NaTaO3/NaSbO3 on La0.5Y0.5AlO3(001) by an ML model of a dielectric-dependent hybrid with spin–orbit coupling (remark: this method failed a lab check) => hole barrier from the first layer into the second 0.6 eV
Cu<sub>2</sub>HgSiO<sub>3</sub>S (space group Cm) by ML-r²SCAN => electronic permittivity by r2SCAN 6.7
amorphous Ge58Se19Te23 by ML-r2SCAN with HSE06's shift (remark: a learned potential made the glass; this method failed a lab check) => predicted Tauc gap 0.4 eV
Mo<sub>2</sub>C (111)–Cu (111) interface by ML-r2SCAN+rVV10 (remark: this method failed a lab check) => work of separation 3.1 J/m²
GdZr<sub>2</sub>N<sub>3</sub> (space group I4/mmm) by ML-LDA => bulk modulus 243 GPa
In<sub>0.0625</sub>Ga<sub>0.9375</sub>As<sub>0.9375</sub>P<sub>0.0625</sub>–GaAs heterointerface, pseudomorphic on In<sub>0.8125</sub>Ga<sub>0.1875</sub>P(001) by ML-HSE06 with spin–orbit coupling (remark: this method failed a lab check) => electron barrier from the first layer into the second 0.0 eV
(110) PdIn<sub>4</sub> surface (space group I4/mmm) by ML-r²SCAN => adsorption energy of S by r2SCAN -0.7 eV
monolayer ZrNCl on Sn(100) by ML-r2SCAN+rVV10 => unrelaxed work of separation 0.3 J/m²